Machine-learning estimates, not calculations

RuO<sub>2</sub> (100)/Zn<sub>2</sub>SnO<sub>4</sub> (010) [spinel (110)] interface
functional: ML-r²SCAN+rVV10
remark: this method failed a lab check: work of separation
work of separation: 2.61 J/m²

P6222 NbSi2(10-10) on I4/m Zr5Te4(100)
functional: ML-r²SCAN+rVV10
work of separation: 1.25 J/m²

Sn (110)/Na<sub>2</sub>S (110) interface
functional: ML-r²SCAN+rVV10
remark: this method failed a lab check: work of separation
work of separation: 0.49 J/m²

I4/mmm La2BiO2(101) on F-43m CdS(111)A
functional: ML-r²SCAN+rVV10
remark: this method failed a lab check: work of separation
work of separation: 1.44 J/m²

SmRh (110)/GeSe (100) interface
functional: ML-r²SCAN+rVV10
remark: this method failed a lab check: work of separation
work of separation: 1.66 J/m²

I4/mcm Cr5B3(101) on P-62m TaN(10-11)
functional: ML-r²SCAN+rVV10
work of separation: 5.54 J/m²

Fm-3m LaH2(111) on P21/c BaO2H2(001)
functional: ML-r²SCAN+rVV10
remark: this method failed a lab check: work of separation
work of separation: 0.99 J/m²

Ba(110) on ZrO2-ended BaZrO3(001) (cubic perovskite structure)
functional: ML-r²SCAN+rVV10
remark: this method failed a lab check: a work of adhesion's change between two substrates
work of separation: 1.25 J/m²